Calculated results with some random noise added

| formula | symmetry | system | theory | remark | result |
|---|---|---|---|---|---|
| W | - | vacancy-mediated gallium diffusion on the tungsten sublattice | approximate DFT-r2SCAN | - | 3D migration energy barrier E<sub>m</sub> 1.83 eV |
| HfSiO4 | I41/amd | Al migration by the interstitial mechanism, zircon-type, charge +1 | approximate DFT-HSE06 | - | 3D migration energy barrier E<sub>m</sub> 2.14 eV |
| bulk 2H-MoS<sub>2</sub> | - | migration of the argon interstitial, neutral | approximate DFT-r2SCAN | r2SCAN's barrier changed by -0.35 eV from the smaller supercell to the larger, so it may not be converged in the cell's size | E<sub>mig</sub> within the (0 0 1) plane 1.19 eV |
| cuprite Cu<sub>2</sub>O | - | migration of the antimony interstitial, +1 charge state | approximate DFT-r2SCAN | The lowest form's or the saddle's largest moves, in the smaller cell and then in HSE06, add up to over 0.8 Å, so HSE06's value is less sure; In HSE06, in the smaller cell, the end of a hop relaxed to below the form that HSE06's barrier counts from, so that barrier may be too low by about 0.2 eV | 3D migration energy barrier E<sub>m</sub> 0.73 eV |
| Ge | - | migration of the tin interstitial, +2 charge state | approximate DFT-r2SCAN | - | 3D migration energy barrier E<sub>m</sub> 0.91 eV |
| Rh | - | vacancy-mediated gallium diffusion on the rhodium sublattice | approximate DFT-r2SCAN | - | 3D migration energy barrier E<sub>m</sub> 1.53 eV |
| monoclinic ZrO<sub>2</sub> | - | migration of the arsenic interstitial, -1 charge state | approximate DFT-HSE06 | - | E<sub>mig</sub> within the (1 0 0) plane 1.82 eV |
| rock salt TiC | - | vacancy-mediated boron diffusion on the carbon sublattice | approximate DFT-r2SCAN | - | 3D migration energy barrier E<sub>m</sub> 2.4 eV |
| bixbyite Y<sub>2</sub>O<sub>3</sub> | - | vacancy-mediated nitrogen diffusion on the oxygen sublattice, +1 charge state | approximate DFT-HSE06 | - | 3D migration energy barrier E<sub>m</sub> 1.09 eV |
| rutile GeO<sub>2</sub> | - | migration of the nitrogen interstitial, +1 charge state | approximate DFT-HSE06 | - | 3D migration energy barrier E<sub>m</sub> 0.95 eV |
| WC-type TaN | - | vacancy-mediated rhenium diffusion on the tantalum sublattice | approximate DFT-r2SCAN | - | E<sub>mig</sub> within the (0 0 1) plane 3.87 eV |
| BN | F-43m | Ru migration by the interstitial mechanism, zinc-blende, charge +2 | approximate DFT-r2SCAN | - | 3D migration energy barrier E<sub>m</sub> 3.93 eV |
| TiO2 | P42/mnm | C migration by the interstitial mechanism, rutile, charge +4 | approximate DFT-HSE06 | - | migration barrier E<sub>m</sub> in the [0 0 1] direction 1 eV |
| zinc blende ZnS | - | migration of the ruthenium interstitial, +2 charge state | approximate DFT-HSE06 | If the spin changes on the way, to 2 unpaired electrons, the barrier in r2SCAN in the smaller cell could be as low as 1.80 eV; If the spin changes on the way, to 4 unpaired electrons, the barrier in r2SCAN could be as low as 1.71 eV; If the spin changes on the way, to 4 unpaired electrons, the barrier in HSE06 could be as low as 1.87 eV | 3D migration energy barrier E<sub>m</sub> 2.58 eV |
| β-Si<sub>3</sub>N<sub>4</sub> | - | migration of the manganese interstitial, +2 charge state, unpaired electrons: 5 | approximate DFT-r2SCAN | - | migration barrier E<sub>m</sub> in the [0 0 1] direction 0.12 eV |
| monoclinic HfO<sub>2</sub> | - | migration of the tantalum interstitial, +2 charge state, unpaired electrons: 1 | approximate DFT-HSE06 | - | migration barrier E<sub>m</sub> in the [1 0 1] direction 2.28 eV |
| corundum Al<sub>2</sub>O<sub>3</sub> | - | migration of the platinum interstitial, +2 charge state, unpaired electrons: 2 | approximate DFT-HSE06 | If the spin changes on the way, to 0 unpaired electrons, the barrier in r2SCAN could be as low as 1.50 eV; If the spin changes on the way, to 0 unpaired electrons, the barrier in HSE06 could be as low as 1.47 eV | 3D migration energy barrier E<sub>m</sub> 2.74 eV |
| rhombohedral LiTaO<sub>3</sub> | - | migration of the sodium interstitial, +1 charge state | approximate DFT-HSE06 | - | 3D migration energy barrier E<sub>m</sub> 2.74 eV |
| bixbyite In<sub>2</sub>O<sub>3</sub> | - | migration of the tantalum interstitial, +5 charge state | approximate DFT-r2SCAN | In r2SCAN a form with the displaced host atom further from the guest, or the host further rearranged, lies up to 1.2 eV below the lowest compact form | 3D migration energy barrier E<sub>m</sub> 1.37 eV |
| BAs | F-43m | S migration by the vacancy mechanism, zinc-blende, on As's site, paired with a vacancy of As, charge 0 | approximate DFT-HSE06 | In r2SCAN the search met a form with two or more host atoms on other elements' sites, 4.0 eV under the path's top; The program warned of excitonic_instability at the lowest form or on the highest hop, so an electronic state may not be the lowest; At the highest saddle the closed shell isn't the lowest electronic state | 3D migration energy barrier E<sub>m</sub> 6.59 eV |
| orthorhombic Si<sub>2</sub>N<sub>2</sub>O | - | migration of the vanadium interstitial, +2 charge state, unpaired electrons: 3 | approximate DFT-HSE06 | - | migration barrier E<sub>m</sub> in the [0 0 1] direction 0.38 eV |
| SiC | F-43m | Se migration by the vacancy mechanism, 3C, on Si's site, paired with a vacancy of Si, charge +1, unpaired electrons: 1 | approximate DFT-HSE06 | - | 3D migration energy barrier E<sub>m</sub> 7.12 eV |
| AlAs | - | migration of the calcium interstitial, +2 charge state | approximate DFT-HSE06 | - | 3D migration energy barrier E<sub>m</sub> 1.88 eV |
| ZnO | P63mc | Al migration by the interstitial mechanism, wurtzite, charge +3 | approximate DFT-r2SCAN | In r2SCAN a form with the displaced host atom further from the guest, or the host further rearranged, lies up to 0.3 eV below the lowest compact form | E<sub>mig</sub> within the (0 0 1) plane 1.47 eV |
| CaF2 | Fm-3m | Si migration by the interstitial mechanism, fluorite-type, charge +4 | approximate DFT-r2SCAN | 8 of the search's elastic bands or relaxations gave no result, which could hide a lower path; r2SCAN's barrier changed by -0.53 eV from the smaller supercell to the larger, so it may not be converged in the cell's size; Not every hop of the path was converged in the final supercell; The lowest form's or the saddle's largest moves, in the smaller cell and then in HSE06, add up to over 0.8 Å, so HSE06's value is less sure | 3D migration energy barrier E<sub>m</sub> 2.14 eV |
| zircon-type ZrSiO<sub>4</sub> | - | migration of the zinc interstitial, +2 charge state | approximate DFT-r2SCAN | - | migration barrier E<sub>m</sub> in the [0 0 1] direction 0.2 eV |
| β-Ga<sub>2</sub>O<sub>3</sub> | - | vacancy-mediated indium diffusion on the gallium sublattice, -3 charge state | approximate DFT-HSE06 | The r2SCAN search in the smaller supercell gave a path whose top lies 0.4 eV above this path's highest saddle in that same cell | migration barrier E<sub>m</sub> in the [0 1 0] direction 1.94 eV |
| tetragonal SnO | - | vacancy-mediated nitrogen diffusion on the oxygen sublattice, +1 charge state | approximate DFT-HSE06 | - | E<sub>mig</sub> within the (0 0 1) plane 1.55 eV |
| Al | - | vacancy-mediated indium diffusion on the aluminum sublattice | approximate DFT-r2SCAN | - | 3D migration energy barrier E<sub>m</sub> 0.74 eV |
| Cu | - | vacancy-mediated tungsten diffusion on the copper sublattice | approximate DFT-r2SCAN | - | 3D migration energy barrier E<sub>m</sub> 0.61 eV |
| WSe2 | P63/mmc | Zn migration by the interstitial mechanism, bulk 2H, charge +2 | approximate DFT-r2SCAN | - | E<sub>mig</sub> within the (0 0 1) plane 0.45 eV |
| Ti | P63/mmc | Ga migration by the vacancy mechanism, hcp, on Ti's site, paired with a vacancy of Ti | approximate DFT-r2SCAN | - | E<sub>mig</sub> within the (0 0 1) plane 0.52 eV |